ML estimates for real and hypothetical materials:

Within ML-r²SCAN, tetragonal K₂RbSi₃Ag₃O₁₂ [I4̄, no. 82] is found to have an electron Fröhlich parameter αe of 6.9.

NaLiSiO3 [Cmc21] was studied in ML-r²SCAN, where its electron Fröhlich parameter αe equals 2.42.

Within ML-r2SCAN+rVV10 and r2SCAN, BiScS3 [R3m] is found to have an electron Fröhlich parameter αe of 1.48.

rhombohedral Bi₃GaS₆ [R3m, no. 160] was studied in ML-r2SCAN+rVV10 and r2SCAN, where its electron Fröhlich parameter αe equals 0.99.

Gd14TlBiO23 [Cm] was studied in ML-r²SCAN, where its electron Fröhlich parameter αe equals 4.2.

monoclinic C₂H₆NO₄RbS₂ [P2₁/c, no. 14] was studied in ML-r²SCAN, where its electron Fröhlich parameter αe equals 3.67.

rhombohedral MgGa₂SiO₆ [R3, no. 146] was studied in ML-r²SCAN, where its electron Fröhlich parameter αe equals 1.50.

tetragonal SrCaGeWO₆ [P4/nbm, no. 125] was studied in ML-r²SCAN, where its electron Fröhlich parameter αe equals 2.72.

orthorhombic Ag₄₇InS₂₄ [Amm2, no. 38] was studied in ML-r2SCAN+rVV10 and r2SCAN, where its electron Fröhlich parameter αe equals 0.64.

cubic Gd₃Sb₅O₁₂ [I4̄3m, no. 217] was studied in ML-r²SCAN, where its electron Fröhlich parameter αe equals 4.9.

Within ML-r²SCAN, trigonal Mg₄BeZnFe₂H₁₆ [P3̄m1, no. 164] is found to have an electron Fröhlich parameter αe of 2.97.

monoclinic MgTe(PS₄)₂ [C2/m, no. 12] was studied in ML-r²SCAN, where its electron Fröhlich parameter αe equals 1.69.

Within ML-r²SCAN, monoclinic Li₅NbO₅ [C2/c, no. 15] is found to have an electron Fröhlich parameter αe of 3.11.

orthorhombic SrAs₆C₈ [Imm2, no. 44] was studied in ML-r²SCAN, where its electron Fröhlich parameter αe equals 1.17.

Within ML-r²SCAN, rhombohedral RbScS₂ [R3̄m, no. 166] is found to have an electron Fröhlich parameter αe of 1.88.

Within ML-r²SCAN, orthorhombic YSO₃ [Ama2, no. 40] is found to have an electron Fröhlich parameter αe of 4.0.